Pd2P (101) [I4/mmm, tetragonal] | ML-DFT (r2SCAN) | surface formation energy: 0.89 J/m²
amorphous SiO2/HfO2 with a mixed-oxide dipole layer (50% Ti, 50% Y) | ML-DFT (r2SCAN) (remark: a learned potential made the glass; this method failed a lab check; the HfO2 is largely crystalline) | Vth shift: -0.182 V
amorphous Al2O3 with a crystalline Ti3ScN4 overlayer | ML-DFT (r2SCAN) (remark: a learned potential made the glass) | unrelaxed work of separation: 1.25 J/m²
FrPr2CrS5 (101) [I4/mcm, tetragonal], from the bulk band edges | ML-DFT (r2SCAN) (remark: 4f levels left out) | valence band maximum below the vacuum level: 4.88 eV
CrCo3Pt8 [P6_222, hexagonal] | ML-DFT (r2SCAN) | bare plasma frequency ωpl: 3.80 eV
PbCoGe2O6 (001) [C2/c, monoclinic] | an ML model of the study of adsorption in HSE06+D4 (starting from r2SCAN's structures) | adsorption energy ΔE_Cl calculated with HSE06+D4: 0.15 eV
InAlSi2S6 [P1] | ML-r2SCAN+rVV10 (remark: without LO-TO splitting) | top zone-centre optical mode: 595 cm^-1
monolayer HfSe2 on Ru(10-10) | ML-r2SCAN+rVV10 with HSE06 band edges (remark: this method failed a lab check) | n-type SBH: 0.32 eV
YNiP3 [Cmmm, orthorhombic] | ML-DFT (r2SCAN) | orientation-averaged linear expansion coefficient α(300 K): 9.3 10⁻⁶/K
Ge3Bi2O9 [P63/m] | ML-r2SCAN+rVV10 | me*: 0.85 m0
laurionite-type strontium hydroxide iodide | ML-r2SCAN and r2SCAN+rVV10 | static relative permittivity: 7.7
zirconium disulphide [R-3m, rhombohedral], Al substitutional on Zr (Al_Zr), under the most favorable growth conditions for the defect | ML-r2SCAN+rVV10 with HSE06 band edges (remark: further charges may be stable) | defect formation energy at mid-gap: 1.12 eV
amorphous Al0.9Ta0.1O1.6/GaN heterojunction | ML-r2SCAN with hybrid band edges (remark: a learned potential made the glass; this method failed a lab check) | electron injection barrier: 2.61 eV
Ti2BeB [Amm2], (013) surface | ML-DFT (r2SCAN) | surface formation energy: 2.60 J/m²
Mn3RhAl4 [R-3c, rhombohedral] | ML-DFT (r2SCAN) | bare plasma frequency ωpl: 3.36 eV
NiH10P4O16 [P-1, triclinic] | ML-r2SCAN+U+rVV10 | estimated band-gap energy: 5.03 eV